Ba₅HoAu₄ (P4/mmm, #123) was studied in ML-DFT (r2SCAN), where its compression modulus equals 30 GPa.
Ba4Sr2Ag (C2/m) was studied in ML-DFT (r2SCAN), where its compression modulus equals 10 GPa.
CsZrCdSClO₆ (P1, #1) was studied in ML-DFT (r2SCAN), where its compression modulus equals 33 GPa.
TePdV₂ (Cmcm, #63) was studied in ML-DFT (r2SCAN), where its compression modulus equals 75 GPa.
Mn₃ZnAs₄Pd₄ (I4mm, #107) was studied in ML-DFT (r2SCAN), where its compression modulus equals 103 GPa.
Cs2Li2Al2Zn5Cd4S14 (P-1) was studied in ML-r2SCAN+rVV10, where its compression modulus equals 46 GPa.
Co₄PdGa₈ (P4/mmm, #123) was studied in ML-DFT (r2SCAN), where its compression modulus equals 140 GPa.
Ca₂Mg₂₈ZnCl (Cm, #8) was studied in ML-DFT (r2SCAN), where its compression modulus equals 37 GPa.